Estimates from a network trained on simulations for materials that may not exist (not first-principles results):

ML-r2SCAN+rVV10 shifted to the HSE06 gap gives Fr₄AuHF₂ (P2/m) a direct contribution to the absorption coefficient at 589 nm of 0 per μm.
ML-r2SCAN shifted to the HSE06 gap predicts that strontium tin oxide (Sr₂SnO₄) (Cmce) has a direct contribution to the absorption coefficient at 589 nm of 0 per μm.
ML-r2SCAN+rVV10 shifted to the HSE06 gap predicts that Rb2CuBi3SBr12 (P-1) has a direct contribution to the absorption coefficient at 589 nm of 2 per μm.
ML-r2SCAN shifted to the HSE06 gap gives cesium lanthanum fluoride (CsLa₃F₁₀) (Fm-3m) a direct contribution to the absorption coefficient at 589 nm of 0 per μm.
ML-r2SCAN+rVV10 shifted to the HSE06 gap gives C13H19ClF4 (P-1) a direct contribution to the absorption coefficient at 589 nm of 0 per μm.
ML-r2SCAN+rVV10 shifted to the HSE06 gap predicts that AgGa5Se8 (C2) has a direct contribution to the absorption coefficient at 589 nm of 3 per μm.
ML-r2SCAN+U shifted to the HSE06 gap predicts that NbV₄Cd₂Fe₉O₂₈ (Amm2) has a direct contribution to the absorption coefficient at 589 nm of 0 per μm.
ML-r2SCAN+rVV10 shifted to the HSE06 gap predicts that Pb₂MgO₂N₂ (C2/m) has a direct contribution to the absorption coefficient at 589 nm of 8 per μm.